These calculated values have been blurred a little, so none is exact

We ran approximate HSE06 on Hf on the Ge site next to an Y atom occupying a Ge site in quartz-type GeO2 (remark: Hf_Ge–Y_Ge(0) is lower with its parts further apart; the host may rearrange around Hf_Ge–Y_Ge(+1); a lower state of Hf_Ge–Y_Ge(+1) may be missing) and found that its +1/0 ionization level above the VBM is 1.64 eV.
We ran approximate r2SCAN on migration of interstitial W in HfO2 (P21/c) (monoclinic, charge +2) (remark: The program warned of excitonic_instability at the lowest form or on the highest hop, so an electronic state may not be the lowest; At the highest saddle the closed shell isn't the lowest electronic state; If the spin changes on the way, to 2 unpaired electrons, the barrier in r2SCAN could be as low as 2.65 eV; If the spin changes on the way, to 2 unpaired electrons, the barrier in HSE06 could be as low as 2.78 eV) and found that its energy barrier for diffusion (excluding formation) (along [1 0 1]) is 3.19 eV.